# Properties predicted by machine learning (not calculations)

When TiN(001) deposited on rutile-type SnO2(100) is calculated with ML-r2SCAN+rVV10 (remark: this method failed a lab check), the W_sep is 1.86 J/m^2.
We ran ML-r2SCAN+rVV10 on the (100) surface plane of orthorhombic C3H9NO3S (space group P212121) and found that its surface energy σ is 0.23 J/m^2.
When the Ga0.9375In0.0625N/Ga0.0625Al0.9375N heterojunction, pseudomorphic on GaN(10−10) is calculated with ML-HSE06 with spin–orbit coupling (remark: this method failed a lab check), the band offset VBM(In0.0625Ga0.9375N) − VBM(Al0.9375Ga0.0625N) is 0.63 eV.
We ran ML-r²SCAN on trigonal Sn6Ag9Cu2Li7 (space group P3m1) and found that its bulk modulus is 68 GPa.